Task: estimate the ML-r²SCAN result for BaRe2P2 in I4/mmm.
Answer: E_form -0.68 eV/atom

Task: estimate the ML-PBEsol result for NbMoZn2S4 in #14.
Answer: E_form -0.77 eV/atom